At the ML-r2SCAN meta-GGA level, EuY$_{2}$HfN$_{4}$ [Cmcm] (remark: probably metallic, and in good metals electrons carry most of the heat) shows a κ$_{min}$ of 1.17 W/(m·K).
According to ML-r2SCAN meta-GGA, ZrTa$_{2}$MnMo$_{2}$H$_{3}$O$_{18}$ [P1] has a κ$_{min}$ of 0.97 W/(m·K).
At the ML-r2SCAN meta-GGA level, CaPdPtGa$_{5}$ [I-4m2] (remark: probably metallic, and in good metals electrons carry most of the heat) shows a κ$_{min}$ of 0.655 W/(m·K).
According to ML-r2SCAN meta-GGA, Y$_{18}$In$_{3}$Ag$_{6}$Au$_{10}$ [P-1] (remark: probably metallic, and in good metals electrons carry most of the heat) has a κ$_{min}$ of 0.494 W/(m·K).
At the ML-r2SCAN meta-GGA level, PtTi2O6 [Pnnm] shows a κ$_{min}$ of 1.66 W/(m·K).
According to ML-r2SCAN meta-GGA, Tm10Ga12Ni5Ge18 [Pnnm] (remark: probably metallic, and in good metals electrons carry most of the heat) has a κ$_{min}$ of 0.803 W/(m·K).
According to ML-r2SCAN meta-GGA, Cu$_{2}$Hf$_{3}$Ge [Cmmm] (remark: probably metallic, and in good metals electrons carry most of the heat) has a κ$_{min}$ of 0.657 W/(m·K).
According to ML-r2SCAN meta-GGA, Ta$_{5}$Se$_{4}$ [I4/m] (remark: probably metallic, and in good metals electrons carry most of the heat) has a κ$_{min}$ of 0.681 W/(m·K).